| Formula | Functional | Interface energy [J/m²] |
|---|---|---|
| ZrC/Si(110) Schottky junction | ML-DFT-r2SCAN | 0.90 |
| Mo3Si/4H-SiC(000-1) Schottky junction | ML-DFT-r2SCAN | 2.21 |
| Sc5Si3/F-terminated diamond(001) Schottky junction | ML-DFT-r2SCAN | -2.51 |
| Pd/BeTe(110) Schottky junction | ML-DFT-r2SCAN | -0.60 |
| Mg3La on c-BN(001) | ML-DFT-r2SCAN | 2.69 |
| NbSi2/CdTe(001) Schottky junction | ML-DFT-r2SCAN | 1.51 |
| IrGe/α-Ga2O3(0001) Schottky junction | ML-DFT-r2SCAN | 1.47 |
| ZrGa2 on ZnS(110) | ML-DFT-r2SCAN | 0.42 |
| Rh2Sn/GaN(0001) Schottky junction | ML-DFT-r2SCAN | 1.49 |
| ScIr/BAs(110) Schottky junction | ML-DFT-r2SCAN | 0.70 |
| VPd2 on H-terminated diamond(001) | ML-DFT-r2SCAN | 1.83 |
| PtSn/ZnTe(110) Schottky junction | ML-DFT-r2SCAN | 0.90 |
| PtSn/AlN(0001) Schottky junction | ML-DFT-r2SCAN | 2.16 |
| WIr/CdSe(0001) Schottky junction | ML-DFT-r2SCAN | 1.46 |
| PtSi/CdSe(0001) Schottky junction | ML-DFT-r2SCAN | 0.84 |
| Sc/AlGaN2(10-10) Schottky junction | ML-DFT-r2SCAN | -3.89 |
| YRh2/InP(110) Schottky junction | ML-DFT-r2SCAN | -0.16 |
| LaB6/ZnTe(110) Schottky junction | ML-DFT-r2SCAN | 1.06 |
| α-FeSi2 on ZnTe(110) | ML-DFT-r2SCAN | 1.87 |
| YIn/InGaAs2(110) Schottky junction | ML-DFT-r2SCAN | -0.83 |
| Y5Si3/CdS(10-10) Schottky junction | ML-DFT-r2SCAN | -1.99 |
| Zr5Te4 on InAlAs2(001) | ML-DFT-r2SCAN | 0.23 |
| Ti5Sn3/GaSb(110) Schottky junction | ML-DFT-r2SCAN | 0.31 |
| VNi3/CdSe(0001) Schottky junction | ML-DFT-r2SCAN | 1.05 |